Surrogate-model predictions for possibly hypothetical materials (not calculations):

[ML-r²SCAN+rVV10] AsGe(112̄) (C2/c), from the bulk band edges: ionization energy = 4.99 eV
[ML-r2SCAN] zinc phosphide Zn₃P₂ (P4₂/nmc), (100)-oriented surface, from the bulk band edges: ionization energy = 4.84 eV